| formula | symmetry | system | method | remark | result |
|---|---|---|---|---|---|
| La5AlBiTeN2 | Cmcm, orthorhombic | - | ML-r2SCAN+rVV10 | - | estimated energy band gap 0.00 eV |
| Gd4Y6Te10O5 | R3, rhombohedral | - | ML-r2SCAN and r2SCAN+rVV10 | - | static dielectric constant κ 19.2 |
| Mg21Pd6Se12S | R3m, rhombohedral | (11-20) surface | ML-r2SCAN | - | O adsorption energy (r2SCAN) -1.20 eV |
| K2Ba2TeO6 | C2/m, monoclinic | - | ML-r2SCAN | - | average electron effective mass 0.54 m0 |
| melt-quenched amorphous (SiO2)0.913(Sc2O3)0.087 | - | - | ML-r2SCAN | a learned potential made the glass | estimated E_g (with band tails) 4.58 eV |
| MgCdHg6S8 | P42/m, tetragonal | - | ML-r2SCAN | - | mean κ_lat at 300 K with no phonon–isotope scattering (r2SCAN phonon BTE) 0.56 W/(m·K) |
| Sc24Te5Ir15Ru4 | Cc, monoclinic | - | ML-r2SCAN | - | G 60 GPa |
| Sr2RhPtN | P4/mmm, tetragonal | - | ML-r2SCAN, quasi-harmonic to first order | - | r2SCAN-calculated average linear thermal expansivity at T = 300 K 11.4 10⁻⁶/K |
| Al2Bi2I9F3 | P21/c, monoclinic | - | ML-r2SCAN+rVV10 | - | effective mass (holes) 2.33 m0 |
| SrCa3CdO5 | Immm, orthorhombic | (010) surface | ML-r2SCAN | - | E_surf 0.72 J/m² |
| GaSb/Zn0.4375Cd0.5625S0.6875Te0.3125 (substrate: InP(110)) | - | - | ML-HSE06 + SOC | this method failed a lab check | CBO (second layer relative to the first layer) -0.44 eV |
| Sr2CdP2 | I4/mmm, tetragonal | (110) surface | ML-RPBE | - | RPBE ΔE_ads(*H) 0.10 eV |
| C28H24MnN18 | P-1 | - | ML-r2SCAN+rVV10 | - | G 5.4 GPa |
| melt-quenched amorphous (Sc2O3)0.379(SnO2)0.621 | - | - | ML-r2SCAN | a learned potential made the glass | static k value 17.2 |
| BaAs | P-62m | neutral As vacancy, As-rich | ML-r2SCAN+rVV10 | - | formation enthalpy 1.87 eV |
| La3AlN4 | Cm, monoclinic | interstitial N | ML-HSE06 | further charges may be stable | trap level E_t − E_v (0/1+) 0.84 eV |
| YSe(100) (Fm-3m)/HfZrO4(001) (P-1) [baddeleyite (001)] interface | - | - | ML-r2SCAN+rVV10 with HSE06 band edges | this method failed a lab check | E_c − E_F at the interface 0.59 eV |
| ordered Ba0.25Ca0.75 | Fm-3m, cubic | (331) surface | ML-r2SCAN | - | electron work function 2.63 eV |
| LiCo13Al26 | Pmmm, orthorhombic | - | ML-r2SCAN | - | G 82 GPa |
| Lu2Ag3 | R3 | - | ML-r2SCAN | - | estimated energy band gap 0.00 eV |
| melt-quenched amorphous In16Sb13Te33Se38 | - | - | ML-r2SCAN | a learned potential made the glass | static k value 28.7 |
| Ti3RuSe6 | R-3, rhombohedral | - | ML-r2SCAN | - | G 52 GPa |
| a-Co94Al6 | - | - | ML-r2SCAN | a learned potential made the glass; the modulus is about 15% above a fully relaxed glass's | Young modulus 157 GPa |
| C9H11NO6S | P-1 | (20-1) surface, from the bulk band edges | ML-r2SCAN | - | E_vac − E_VBM 6.29 eV |
| Sr2ZnAsN | P21/m, monoclinic | - | ML-r2SCAN | - | bulk modulus 56 GPa |
| SrSn(010) (Cmcm)/Cu2O(111) (Pn-3m) interface | - | - | ML-r2SCAN+rVV10 with HSE06 band edges | this method failed a lab check | E_c − E_F at the interface 0.49 eV |
| Au | P63/mmc | (11-23) surface | ML-RPBE | - | RPBE ΔE_ads(*N) 2.52 eV |
| amorphous Si0.6Zn0.4O1.6 on 4H-SiC | - | - | ML-r2SCAN with hybrid band edges | a learned potential made the glass; this method failed a lab check | conduction-edge offset (insulator relative to the semiconductor) 0.98 eV |
| Ba4RuO6 | R-3c | - | ML-DD-RSH-CAM with spin-orbit coupling | - | estimated energy band gap 2.84 eV |
| Hf3Pb deposited on a-HfO2, with 4.5 interfacial O atoms per nm² | - | - | ML-r2SCAN | a learned potential made the glass; this method failed a lab check | effective work function of the metal on the dielectric 3.55 eV |
| SSrCa4 | F-43m, cubic | - | ML-r2SCAN | - | E_form -0.68 eV per atom |
| CuAu(101) on a cubic perovskite-type SrMoO3(110) substrate | - | - | ML-r2SCAN+rVV10 | this method failed a lab check | W_sep 1.38 J/m² |